# Neural-network predictions for real and hypothetical materials (not simulated directly)

When an aluminum monovacancy in Al$_{2}$S$_{3}$ (dialuminum trisulfide) (space group No. 9) (Δμ at the growth limit of lowest defect ΔH$_{f}$) is calculated with ML-r²SCAN with HSE06 band edges (remark: further charges may be stable), the formation energy (E$_{F}$ = E$_{g}$/2) is 1.06 eV.

We ran ML-r²SCAN on SrMgAu$_{2}$Zn (space group No. 119) and found that its estimated electronic band gap is 0.00 eV.

We ran ML-HSE06 on MgLa$_{2}$CoS$_{5}$ (space group No. 14) and found that its estimated electronic band gap is 2.44 eV.

When trigonal Si$_{3}$N$_{4}$(10-10) on a Bi$_{2}$S$_{3}$(100) substrate is calculated with ML-r²SCAN+rVV10 with HSE06 band edges, the valence band discontinuity ΔE$_{v}$ (positive if higher in Si$_{3}$N$_{4}$) is -0.23 eV.

We ran an ML model of a dielectric-dependent hybrid+SOC on the CaHfO₃/BiAl₀.₂₅Sc₀.₇₅O₃ heterojunction grown on LaScO₃(001) (remark: this method failed a lab check) and found that its conduction band discontinuity ΔE$_{c}$ (positive if higher in BiAl$_{0.25}$Sc$_{0.75}$O$_{3}$) is -2.05 eV.

We ran ML-r²SCAN+rVV10 on Na$_{3}$ZnSb$_{3}$ (space group No. 123) and found that its ΔH$_{f}$ is -0.34 eV atom⁻¹.

When the interface of CaSnO$_{3}$ with YLu$_{x}$Sc$_{1-x}$O$_{3}$ (x = 0.5), (001) orientation, at the in-plane lattice constant of SrZrO$_{3}$ is calculated with an ML model of a dielectric-dependent hybrid+SOC (remark: this method failed a lab check), the valence band discontinuity ΔE$_{v}$ (positive if higher in CaSnO$_{3}$) is -1.01 eV.

We ran ML-r²SCAN on Si4Ge2Pd3S18 (space group P21/c) and found that its ΔH$_{f}$ is -0.49 eV atom⁻¹.

When ThNb$_{3}$Cr$_{6}$C$_{5}$(012) surface (space group No. 3) is calculated with ML-RPBE, the hydrogen adsorption energy calculated with the RPBE functional is -0.94 eV.

We ran ML-PBEsol on EuIn$_{9}$Ni$_{5}$Au$_{15}$ (space group No. 191) and found that its resistivity ρ at 300 K is 20.8 μΩ·cm.

We ran ML-r²SCAN on Mg$_{3}$Ge$_{4}$O$_{10}$(O$_{2}$) (space group No. 9) and found that its shear modulus G is 64 GPa.

When Ca in Pt at 750 K is calculated with ML-r²SCAN, the GB segregation free energy is -0.77 eV.